ML estimates for possibly hypothetical materials:

1. Ni$_7$Re (space group Fm$\bar{3}$m, cubic): ML-DFT (r2SCAN) electronic density of states at the Fermi level N(E$_F$) 1.21 per eV per atom
2. IrAu$_5$ (space group P$\bar{3}$1m, trigonal): ML-DFT (r2SCAN) binding energy per atom relative to free atoms (SOC included) 3.91 eV per atom
3. AuPtZnGa (space group F-43m): ML-DFT (r2SCAN) SOC-corrected formation energy -0.35 eV per atom
4. Y10Sn2TeRuS6 (space group C2/m): ML-DFT (r2SCAN) hyperbolic bandwidth 0.000 eV
5. Al$_2$Mn$_3$Sc$_3$BO$_{12}$ (space group P$\bar{3}$m1, trigonal): ML-DFT (r2SCAN) m$_e$*[001] 1.80 m0
6. Zn$_3$Ca$_4$P$_6$O$_{24}$ (space group P$\bar{1}$, triclinic), (001) face: ML-r2SCAN+U occupied surface-state level above the bulk VBM 0.308 eV
7. Zn$_5$Ga$_2$SbPd$_9$Pt$_3$ (space group P3m1, trigonal): ML-DFT (r2SCAN) Im ε$_{inter}$ at ħω = 5 eV 6.47
8. ordered Sr$_3$In$_{0.5}$Al$_{0.5}$ (space group I4/mmm, tetragonal): ML-DFT (r2SCAN) abs. cross section per particle volume (small sphere in water, 700–1350 nm) 6.87 μm²/μm³
9. GaInK$_2$O$_4$ (space group I$\bar{4}$, tetragonal): ML-r2SCAN shifted to the HSE06 gap refractive index along the c axis at 589 nm 1.74
10. Cu3Au8Ga2 (space group P2/m): ML-DFT (r2SCAN) resistivity scaling figure of merit ρλ for the best axis 10.5 ×10⁻¹⁶ Ω m²
11. IrCaCsCl$_6$ (space group P312, trigonal): ML-hybrid DFT (HSE06) estimated E$_g$ (with SOC) 3.73 eV
12. Cr$_4$Ho$_2$RbKO$_{16}$ (space group P$\bar{1}$, triclinic): ML-DFT (r2SCAN) density of states effective mass for electrons 8.8 m0
13. Ca$_2$SiO$_4$ (space group Pnma, orthorhombic): ML-DFT (r2SCAN) B 99 GPa
14. Ti$_{17}$Hf$_2$ (space group P6$_3$/mmc, hexagonal): ML-DFT (r2SCAN) reflectance at the local minimum of the reflection spectrum 55.8 %
15. Ga$_2$Zn$_{12}$Al$_2$Y$_3$La (space group Amm2, orthorhombic): ML-DFT (r2SCAN) L* 82.1
16. Pt$_4$Pd$_8$Sn$_9$Zn$_6$ (space group Cm, monoclinic): ML-DFT (r2SCAN) Im ε$_{inter}$ at ħω = 0.5 eV 99